Calculated results with some random noise added

| Formula | Symmetry | System | Theory | Result |
|---|---|---|---|---|
| 4H-SiC | - | P on Si's site next to Sc on Si's site | approximate HSE06 | position of the +1/0 level above the VBM 0.71 eV |
| α-Al2O3 | - | nearest-neighbour pair of O at an interstitial site and substitutional Si on the Al site | approximate HSE06 | transition level above valence band (-1/-3) 7.37 eV |
| h-BN | - | Be occupying one B site with Al at a site normally held by B as its nearest neighbour | approximate HSE06 | transition level above valence band (+1/0) -0.36 eV |
| rutile SnO2 | P42/mnm | In on Sn's site next to Sb on Sn's site | approximate HSE06 | +1/0 charge-state transition energy above the VBM 0.08 eV |